Values estimated by a neural network for possibly hypothetical materials

Within ML-r²SCAN, Zr₃InC₂Sb (R3m, no. 160) is found to have a plasma frequency of 4.22 eV. the Nb-Sc-Zn compound NbSc₄Zn₅ (P4/mmm, no. 123) was studied in ML-r²SCAN, where its plasma frequency equals 3.46 eV.